Machine-learning estimates, not calculations

estimated r2SCAN+rVV10 gives the NbRu (101) (P4/mmm)/TiSi2 (111) (Fddd) interface a work of separation W_sep of 4.02 J/m².
estimated r2SCAN+rVV10 predicts that P42/mnm GeO2(100) on I-4m2 KGa3(112) has a work of separation W_sep of 0.74 J/m².
estimated r2SCAN+rVV10 predicts that the HfO2 (101) (P4_2/nmc)/BN (110) (F-43m) interface has a work of separation W_sep of 1.47 J/m².
estimated r2SCAN+rVV10 gives I-42d ZnSnAs2(110) on Fd-3m C(110) a work of separation W_sep of 2.14 J/m².
estimated r2SCAN+rVV10 predicts that the TiC (100) (Fm-3m)/TiAl (001) (P4/mmm) interface has a work of separation W_sep of 4.19 J/m².
estimated r2SCAN+rVV10 predicts that the BaTiO3 (100) (P4mm)/KTbS2 (0001) (R-3m) interface has a work of separation W_sep of 0.49 J/m².
estimated r2SCAN+rVV10 predicts that the SrTl (100) (Pm-3m)/PbI2 (0001) (P6_3mc) [4H polytype] interface (remark: this method failed a lab check: work of separation) has a work of separation W_sep of 1.19 J/m².
estimated r2SCAN+rVV10 gives the TiSi2 (021) (Cmcm)/PdCu3 (100) (Pm-3m) interface a work of separation W_sep of 3.42 J/m².
estimated r2SCAN+rVV10 predicts that the 6H SiC (10-10)/GaN (10-10) (P6_3mc) interface has a work of separation W_sep of 4.09 J/m².
estimated r2SCAN+rVV10 gives the NdZn (100) (Pm-3m)/Nb2C (100) (Pnma) interface a work of separation W_sep of 3.25 J/m².
estimated r2SCAN+rVV10 gives the Sr2NI (0001) (R-3m)/NaInS2 (10-11) (R-3m) interface a work of separation W_sep of 0.26 J/m².
estimated r2SCAN+rVV10 gives the ZrGe (001) (Pnma)/Pd2B (010) (Pnnm) interface a work of separation W_sep of 2.38 J/m².
estimated r2SCAN+rVV10 predicts that Fm-3m Pd(100) on Pnma CaZrO3(010) (remark: this method failed a lab check: work of separation) has a work of separation W_sep of 1.63 J/m².
estimated r2SCAN+rVV10 predicts that W (110) on VC (001) (remark: this method has passed no lab check, and failed one on pairs that react) has a work of separation W_sep of 4.26 J/m².
estimated r2SCAN+rVV10 predicts that the Ba2NF (0001) (R-3m)/Ag2BaSnSe4 (010) (I222) interface has a work of separation W_sep of 0.84 J/m².
estimated r2SCAN+rVV10 predicts that the AuZn (110) (Pm-3m)/CaO (100) (Fm-3m) interface (remark: this method failed a lab check: work of separation) has a work of separation W_sep of 0.9 J/m².